{"formula": "SrMg8Pd4", "sg": "I4/mmm", "case": "(100) surface", "xc": "ML-RPBE", "RPBE adsorption energy of O [eV]": -1.9}
{"formula": "Th4C3Ge", "sg": "R-3m", "xc": "ML-DFT-r2SCAN", "heat of formation [eV/atom]": -0.5}
{"formula": "amorphous Pb64Ge22Ti14 oxide", "xc": "ML-DFT-r2SCAN", "remark": "a learned potential made the glass", "ε(0)": 19}
{"formula": "monolayer ZrNCl on Cd(0001)", "xc": "ML-r2SCAN+rVV10", "unrelaxed interfacial cleavage energy [J/m²]": 0.4}